Machine-learning estimates, not calculations

| crystal | symmetry | case | method | fixed-charge binding energy for v_O(+2) + Ga_i(+3) → v_O–Ga_i(+5) [eV] |
|---|---|---|---|---|
| beta-Ga2O3 | C2/m | vacant O site in the first coordination shell of interstitial Ga | ML-predicted HSE06 | -1.46 |